ZrMoN (P4/mmm, no. 123), (001) facet by ML-DFT (r2SCAN) → workfunction 2.71 eV
La2HfTe (P4/mmm, no. 123), (210) facet by ML-DFT (r2SCAN) → workfunction 2.89 eV
Zr2Zn3Pd (Fmmm, no. 69), (111) facet by ML-DFT (r2SCAN) → workfunction 3.90 eV
Ag3MnS3 (R-3, no. 148), (2-1-13) facet by ML-r2SCAN+rVV10 → workfunction 5.55 eV
PdCu2Te (I4/mmm, no. 139), (001) facet by ML-DFT (r2SCAN) → workfunction 4.60 eV
V3Ga4 (P4/nmm, no. 129), (101) facet by ML-DFT (r2SCAN) → workfunction 4.37 eV
SrSn8 (I4/mmm, no. 139), (001) facet by ML-DFT (r2SCAN) → workfunction 4.01 eV
MoRhP2 (P63/mmc), (10-11) surface by ML-DFT (r2SCAN) → workfunction 4.92 eV